Estimates for ideal, clean interfaces

Calculations on P63/mmc Ru(10-11) on P4/mcc NbTe4(110) with estimated r2SCAN+rVV10 yield a work of separation of 2.36 J/m².
Calculations on YZn (111) [Pm-3m] on Ca3VN3 (001) [Cmcm] with estimated r2SCAN+rVV10 (remark: this method failed a lab check: work of separation) yield a work of separation of 1.81 J/m².
Calculations on ScPd3 (110) [Pm-3m] on NaTmS2 (0001) [R-3m] with estimated r2SCAN+rVV10 (remark: this method failed a lab check: work of separation) yield a work of separation of 1.24 J/m².
With estimated r2SCAN+rVV10, we obtain for Pm-3m ScRh3(111) on P-62m Pd2Si(11-21) a work of separation of 3.97 J/m².
Calculations on YSi2 (101) [I41/amd] on TiRe (111) [Pm-3m] with estimated r2SCAN+rVV10 yield a work of separation of 4.96 J/m².
With estimated r2SCAN+rVV10, we obtain for Fe3Al2Si4 (010) [Cmcm] on TiAl (101) [P4/mmm] a work of separation of 3.01 J/m².
With estimated r2SCAN+rVV10, we obtain for P42/nmc Nb4O5(100) on R-3m AgScO2(01-12) (remark: this method failed a lab check: work of separation) a work of separation of 1.84 J/m².
Calculations on MgAu (110) [Pm-3m] on Pd2Si (10-10) [P-62m] with estimated r2SCAN+rVV10 yield a work of separation of 2.42 J/m².
With estimated r2SCAN+rVV10, we obtain for Ag (110) [Fm-3m] on YbHg (110) [Pm-3m] a work of separation of 2.08 J/m².
With estimated r2SCAN+rVV10, we obtain for Fe (110) [Im-3m] on Sr2GeSe4 (100) [Ama2] (remark: this method failed a lab check: work of separation) a work of separation of 1.18 J/m².
With estimated r2SCAN+rVV10, we obtain for Zr5Te4 (100) [I4/m] on MoO2 (100) [P21/c] a work of separation of 0.87 J/m².
With estimated r2SCAN+rVV10, we obtain for ScGe (111) [Cmcm] on NdPO4 (010) [P21/c] (remark: this method failed a lab check: work of separation) a work of separation of 0.89 J/m².